ML-r²SCAN+rVV10 gives non-crystalline (Bi2O3)0.504(SiO2)0.256(TeO2)0.241 (remark: a learned potential made the glass) a modulus of elasticity in tension of 46.8 GPa.

ML-r²SCAN+U predicts that Hf3N10Sn5Zr2 [Cc] has a shear elastic modulus of 52 GPa.

ML-r²SCAN+rVV10 predicts that orthorhombic CsO(011)/cubic MgAl2O4(111) (remark: this method failed a lab check) has a work of interfacial separation of 1.80 J/m2.

ML-r²SCAN+U predicts that CoF6SbTl [P3] has a hole effective mass m_h* of 9.5 m_0.

ML-r²SCAN+rVV10 gives amorphous Bi0.23Si0.21Se0.56 (remark: a learned potential made the glass) a modulus of elasticity in tension of 17.5 GPa.

ML-r2SCAN gives Al3YZnZr [Pm-3m] a formation energy of -0.43 eV per atom.

ML-r2SCAN predicts that Ag3Ca3Ga3O17Si4 [P1] has a shear elastic modulus of 35.5 GPa.

ML-r2SCAN gives CdMgO2 [Pna2_1] (temperature: 300) an average lattice thermal conductivity κ_L at room temperature without isotope scattering (Boltzmann transport equation, r2SCAN) of 12.0 W/mK.